Estimated by a model fitted to DFT

According to ML-r2SCAN, Pd_int with charge +2 in Cu2O (cuprite) has an energy barrier for diffusion (excluding formation) of 0.78 eV.

According to surrogate r2SCAN, vacancy-mediated S_Te (V_Te partner) with charge +2 in CdTe (zinc-blende) has a long-range migration barrier of 1.15 eV.

According to ML-estimated r2SCAN, Si-site In with an adjacent Si vacancy in the +1 charge state in SiC [P63mc] (4H) has an energy barrier for diffusion (excluding formation) of 6.5 eV.

According to surrogate r2SCAN, interstitial Cr, q = +2 in SnO (tetragonal) has a migration barrier of 0.79 eV.

At the ML-estimated r2SCAN level, the Ti_Si-V_Si pair in orthorhombic NiSi shows a hopping barrier for long-range diffusion of 1.65 eV.

According to surrogate r2SCAN, Fe_i^+3 in ZnTe [F-43m] (zinc-blende) has a long-range migration barrier of 0.67 eV.

At the ML-r2SCAN level, interstitial I in the +1 charge state in ZrSiO4 [I41/amd] (zircon-type) shows a diffusion barrier of 0.31 eV.

At the surrogate r2SCAN level, C(In) diffusing via V(In) in the -2 charge state in InP (zinc-blende) shows a long-range migration barrier of 3.07 eV.

At the estimated r2SCAN level, the +1 state of As_O + V_O complex in In2O3 (bixbyite) shows a migration barrier of 2.54 eV.

At the estimated r2SCAN level, Mn on interstitial sites with charge +3 in ZrO2 [P42/nmc] (tetragonal) shows a migration enthalpy of 2.11 eV.

According to ML-r2SCAN, La_i in charge state +3 in bulk hexagonal BN has a rate-limiting migration barrier of 0.83 eV.

According to estimated r2SCAN, substitutional Au on the Ta sublattice diffusing with a Ta vacancy in TaC [Fm-3m] (rock-salt) has a migration barrier of 4.63 eV.